Machine-learning estimates

compound  symmetry  system  functional  remark  result
monoclinic Co2Ge5Li4Ni  No. 12  -  ML-r2SCAN  -  plasma frequency 3.22 eV
triclinic OsRu2Si4Zn  No. 2  -  ML-r²SCAN+rVV10  -  modulus of rigidity (G) 122 GPa
TlGaBr4  P21/c  (010) surface  ML-r²SCAN+rVV10  -  surface formation energy 0.14 J/m^2
amorphous Sb0.36Te0.24Ge0.23S0.17  -  -  ML-r²SCAN with HSE06's shift  a learned potential made the glass; this method failed a lab check  predicted optical band gap (Tauc) 0.43 eV
bilayer AgBiP2Te6  -  -  ML-r²SCAN+rVV10  this method failed a lab check  work of adhesion (W_ad) 0.297 J/m^2
monoclinic BiGaS3  No. 11  -  ML-r²SCAN+rVV10  without LO-TO splitting  maximum zone-center phonon frequency (no LO-TO splitting) 381 cm-1
amorphous silicon yttrium aluminum oxynitride (Si0.75Y0.13Al0.12O0.938N0.625)  -  -  ML-r²SCAN+rVV10  a learned potential made the glass  formation energy -2.28 eV atom⁻¹
K4La2GaBiS8  R-3m  -  ML-r²SCAN+rVV10  -  m_e* 0.50 m0
orthorhombic BaI2(001)/cubic InSb(111)A heterojunction  -  -  ML-r²SCAN+rVV10 with HSE06 band edges  -  valence band lineup (BaI2 measured from InSb) -2.06 eV
single-layer WSSe (S side down)/Mg(0001) interface  -  -  ML-r²SCAN+rVV10 with HSE06 band edges  this method failed a lab check  n-type Schottky barrier 0.34 eV
ScPt/ZnTe(001) Schottky junction  -  -  ML-r2SCAN  -  interface energy 0.33 J/m^2
single-layer MoS2/graphite interface  -  -  ML-r²SCAN+rVV10  -  unrelaxed work of separation W_sep 0.34 J/m^2
monoclinic Cs5Ge2S6Te  No. 12  -  ML-HSE06  -  predicted E_gap 1.92 eV
orthorhombic Ge2LaN4Sn2Y  No. 25  -  ML-rev-vdW-DF2  -  predicted E_gap 0.00 eV
rhombohedral Ba3W2O9(11-23)/monoclinic HfZrO4(001) [ferroelectric hafnia (100)] heterojunction  -  -  ML-r²SCAN+rVV10 with HSE06 band edges  -  valence band lineup (Ba3W2O9 measured from HfZrO4) 0.05 eV
junction between K0.5Ag0.5Ta0.5Nb0.5O3 and YScO3, (001) orientation, at the in-plane lattice constant of KTa0.25Nb0.75O3  -  -  an ML model of a dielectric-dependent hybrid+SOC  this method failed a lab check  conduction band lineup (YScO3 measured from K0.5Ag0.5Ta0.5Nb0.5O3) 3.22 eV
Tl2Se3(0001) [R-3m]/rhombohedral CuGaO2(01-12) heterojunction  -  -  ML-r²SCAN+rVV10 with HSE06 band edges  -  valence band lineup (Tl2Se3 measured from CuGaO2) 0.27 eV
amorphous As44Pd30Mg23Ta3 oxide  -  -  ML-HSE06  a learned potential made the glass  predicted band gap including tail states 3.96 eV
SrGe7N10  Pc  -  ML-r2SCAN  -  E_form -0.30 eV atom⁻¹
amorphous Ta0.54Al0.28Y0.18O2.04  -  -  ML-r2SCAN  a learned potential made the glass  ε_s 15.5
GaB3O6  P-1  -  ML-r2SCAN  -  orientation-averaged linear expansion coefficient α(300 K) 6.5 ppm/°C
Pt(001) on Mo-ended MoB2(0001) (rhombohedral MoB2 structure)  -  -  ML-r²SCAN+rVV10  this method failed a lab check  separation work 5.76 J/m^2
monoclinic Pa4PtRu5  No. 12  -  ML-r2SCAN  -  modulus of rigidity (G) 44.5 GPa
tetragonal Ge2LaMnRu  No. 119  -  ML-r2SCAN  -  plasma frequency 2.87 eV